Machine-learning estimates, not calculations

Task: estimate the ML-predicted r2SCAN+rVV10 result for P-31m Ta2N(0001) on Pm-3m LaPd3(111).
Answer: work per unit area to separate the interface into two free surfaces 3.9 J m-2

Q: What does ML-predicted r2SCAN+rVV10 give for the tetragonal Ir3Si(001)/orthorhombic CdP2(100) interface (remark: this method failed a lab check: work of separation)?
A: The work per unit area to separate the interface into two free surfaces is 2.7 J m-2.